Surrogate-model predictions

According to estimated r²SCAN+rVV10, cubic rubidium chloride (100) deposited on tetragonal calcium tungstate (101) has a work of interfacial separation of 0.54 J/m^2.